Surrogate-model predictions

m-HfO2, C_O substitutional defect as a nearest neighbour of Ni substituting for Hf | ML-estimated HSE06 | reaction energy gain for C_O(-2) + Ni_Hf(-2) → C_O–Ni_Hf(-4): -0.65 eV
4H-SiC (P63mc), Si occupying one C site adjacent to a single Sb atom replacing Si | ML-estimated HSE06 | binding energy for E_F pinned at the valence band's top: -0.14 eV